Estimated by a model fitted to DFT

With estimated HSE06, we obtain for a complex of the Al_Sc substitutional defect and Lu at a site normally held by Sc at nearest-neighbour separation in bixbyite Sc2O3 a binding energy, neutral complex from neutral partners of 0.1 eV.
With ML-estimated HSE06, we obtain for the Cd_In-Ga_P pair in zinc-blende InP (F-43m) a binding energy (positive if they attract) (Cd_In(-1) + Ga_P(-1) → Cd_In–Ga_P(-2)) of -0.19 eV.
With ML-HSE06, we obtain for the first-neighbour pair formed by a single Si atom replacing Hf and the Ga-on-Hf substitution in HfSiO4 (I41/amd) (remark: shallow levels aren't counted) a +1/0 level below the conduction band minimum of 6.54 eV.
Calculations on substitutional Cl on the C site in the first coordination shell of one N atom in place of a host C atom in 4H-SiC with surrogate HSE06 yield a charge-conserving binding energy for Cl_C(0) + N_C(+1) → Cl_C–N_C(+1) of 0.28 eV.